| Compound | Space group | Method | Remark | Result |
|---|---|---|---|---|
| AgMgInSe3 | Cm | ML-r²SCAN+rVV10 | - | CB1–CB2 separation 2.06 eV |
| SnNO4 | C2/m | ML-r²SCAN+U | - | elastic tensor component C66 20.2 GPa |
| Ca2ZnCrP4 | Pmn21 | ML-r²SCAN + spin-orbit coupling | - | conduction-band spin splitting 0.1 meV |
| BeZn2CrMoO9 | P21/c | ML-r2SCAN meta-GGA | - | VB1–VB2 splitting 0.002 eV |
| Zr4MnRh3 | Im-3m | ML-r2SCAN meta-GGA | - | cohesive energy of the solid 5.87 eV/atom |
| Bi4O4Se3 | Amm2 | ML-r²SCAN shifted to the HSE06 gap | - | direct-transition absorption coefficient α(589 nm) 2.7 per μm |
| amorphous Si55C24N21 at 2.745 g/cm³ | - | ML-r²SCAN with HSE06's shift | a learned potential made the glass; this method failed a lab check | refractive index at a wavelength of 633 nm 2.95 |
| Hf2Cr | P6/mmm | ML-r2SCAN meta-GGA | - | ΔEf with SOC 0.08 eV/atom |